Estimates, from a fitted model

Columns: ML-estimated elastic stiffness constant C13 [GPa]; ML-estimated modulus of rigidity [GPa]
TiTl2 | 48.2 28.9
Ba5FO12Sb3 | 57 36.1
RbHWO4 | 17.5 11.1
SmEuO4 | 83 61
ReGe2 | 101 115
Ni3Ga2K2F14 | 46.9 32.4
Ta5GeB2 | 152 158
RhScO3 | 163 88